Machine-learning estimates, not calculations

| formula | space group | system | method | result |
|---|---|---|---|---|
| cubic scandium oxide | Ia-3, No. 206 | beryllium at an interstitial site adjacent to an oxygen-on-scandium antisite defect (Be_i–O_Sc) | ML-estimated DFT-HSE06 | binding energy (positive if they attract) (O_Sc(0) + Be_i(+2) → O_Sc–Be_i(+2)) 1.39 eV |
| α-quartz silica | P3_221, No. 154 | tellurium substituting for oxygen adjacent to aluminum substituting for silicon (Te_O–Al_Si) | ML-estimated DFT-HSE06 | binding energy (positive if they attract) (Al_Si(+1) + Te_O(+2) → Al_Si–Te_O(+3)) 4.33 eV |
| cubic yttrium oxide | Ia-3, No. 206 | nitrogen at an interstitial site adjacent to phosphorus substituting for yttrium (N_i–P_Y) | estimated DFT-HSE06 | binding energy (positive if they attract) (Fermi level at mid-gap) 1.94 eV |
| IGZO (InGaZnO4) | P2/m, No. 10 | beryllium substituting for zinc adjacent to boron substituting for indium (Be_Zn–B_In), an ordered alloy | estimated DFT-HSE06 | binding energy (positive if they attract) (B_In(+1) + Be_Zn(0) → B_In–Be_Zn(+1)) 0.24 eV |
| disilicon dinitride oxide (Si2N2O) | Cmc2_1, No. 36 | magnesium substituting for silicon adjacent to boron substituting for silicon (Mg_Si–B_Si) | estimated DFT-HSE06 | binding energy (positive if they attract) (between neutral defects) 1.44 eV |
| CaF2 | Fm-3m | N on F's site next to O on F's site | surrogate DFT-HSE06 | binding energy (positive if they attract) (N_F(+2) + O_F(+1) → N_F–O_F(+3)) 1.87 eV |
| 4H-silicon carbide | P6_3mc, No. 186 | iron at an interstitial site adjacent to magnesium substituting for silicon (Fe_i–Mg_Si) | surrogate DFT-HSE06 | binding energy (positive if they attract) (Mg_Si(-2) + Fe_i(+1) → Mg_Si–Fe_i(-1)) 1.67 eV |
| zinc blende gallium antimonide | - | fluorine substituting for antimony adjacent to cadmium substituting for gallium (F_Sb–Cd_Ga) | surrogate DFT-HSE06 | binding energy (positive if they attract) (between neutral defects) 1.2 eV |
| α-germanium | - | oxygen at an interstitial site adjacent to a substitutional zirconium dopant (O_i–Zr_Ge) | surrogate DFT-HSE06 | binding energy (positive if they attract) (between neutral defects) 0.58 eV |
| BN | F-43m | Cu on B's site next to interstitial Li | surrogate DFT-HSE06 | binding energy (positive if they attract) (Cu_B(-1) + Li_i(+1) → Cu_B–Li_i(0)) 1.65 eV |
| α-quartz GeO2 | P3121 | As on O's site next to Te on O's site | ML-predicted DFT-HSE06 | binding energy (positive if they attract) (Fermi level at the host's own trapped hole's level) -0.86 eV |
| cubic gallium arsenide | - | lithium at an interstitial site adjacent to oxygen substituting for arsenic (Li_i–O_As) | ML-DFT-HSE06 | binding energy (positive if they attract) (between neutral defects) 1.33 eV |